Machine-learning estimates, not calculations

We ran ML-predicted r2SCAN meta-GGA on H_i migration in α-quartz SiO2 (space group P3_221, #154) (charge state +1) and found that its migration barrier is 0.51 eV.
When Mg_Ti-C_i in rutile TiO2 is calculated with surrogate HSE06 hybrid DFT (remark: shallow levels aren't counted), the (+2/0) CTL above the VBM is 2.35 eV.